A fitted model's guesses.

Calculations on a Mo(110) coating on BaF2(111) (fluorite type) with ML-r2SCAN+rVV10 with HSE06 band edges yield an electron barrier of 2.7 eV.
Calculations on Y(0001) on YVO4(110) (zircon structure) with ML-r2SCAN+rVV10 with HSE06 band edges yield an electron barrier of 0.3 eV.
With ML-r2SCAN+rVV10 with HSE06 band edges, we obtain for Re(0001) on Ca-ended CaZrO3(010) (orthorhombic perovskite structure) an electron barrier of 1.8 eV.
Calculations on a Bi(0001) coating on Si2N2O(010) (sinoite type) with ML-r2SCAN+rVV10 with HSE06 band edges yield an electron barrier of 4.0 eV.
With ML-r2SCAN+rVV10 with HSE06 band edges, we obtain for a Ru(0001) coating on SnO2(110) (rutile type) an electron barrier of 0.0 eV.
Calculations on an Al3Sc(111) coating on MgO(110) (rock salt type) with ML-r2SCAN+rVV10 with HSE06 band edges yield an electron barrier of 2.4 eV.
Calculations on Tl(0001) on CaF2(111) (fluorite structure) with ML-r2SCAN+rVV10 with HSE06 band edges yield an electron barrier of 3.2 eV.
With ML-r2SCAN+rVV10 with HSE06 band edges, we obtain for an Ir(111) coating on Li2SiO3(100) (lithium metasilicate type) an electron barrier of 4.3 eV.
With ML-r2SCAN+rVV10 with HSE06 band edges, we obtain for a TiAl(101) coating on LaPO4(010) (monazite type) an electron barrier of 2.8 eV.
Calculations on an Ir(001) coating on BaO(110) (rock salt type) with ML-r2SCAN+rVV10 with HSE06 band edges yield an electron barrier of 1.0 eV.
With ML-r2SCAN+rVV10 with HSE06 band edges, we obtain for a Pd(111) coating on Li3PO4(110) (lithiophosphate type) an electron barrier of 5.2 eV.
Calculations on La(111) on LaPO4(001) (monazite structure) with ML-r2SCAN+rVV10 with HSE06 band edges yield an electron barrier of 2.0 eV.